Task: estimate the ML-DFT-r2SCAN result for Cu3P7 (copper phosphide) (P212121, No. 19).
Answer: phonon free energy at 600 K -94 meV per atom

Task: estimate the ML-DFT-r2SCAN result for Cu3Nb2O8 (copper niobium oxide) (C2/m, No. 12).
Answer: phonon free energy at 600 K -51 meV per atom

Task: estimate the ML-r2SCAN+rVV10 result for Ba4GeTe5 (F-43m, No. 216).
Answer: phonon free energy at 600 K -271 meV per atom

Task: estimate the ML-DFT-r2SCAN result for the Cs-Tl-Cd-Pb compound Cs5TlCd4Pb4 (P1, No. 1).
Answer: phonon free energy at 600 K -310 meV per atom

Q: What does ML-r2SCAN+U give for CoLi2At4 (P2/m, No. 10)?
A: The phonon free energy at 600 K is -246 meV per atom.

Q: What does ML-r2SCAN+U give for Mg8Cu3O11 (R-3m)?
A: The phonon free energy at 600 K is -26 meV per atom.

Q: What does ML-r2SCAN+U give for SrLa2O4 (strontium lanthanum oxide) (I4/mmm, No. 139)?
A: The phonon free energy at 600 K is -113 meV per atom.

Task: estimate the ML-r2SCAN+U result for KMnO2 (C2/m).
Answer: phonon free energy at 600 K -69 meV per atom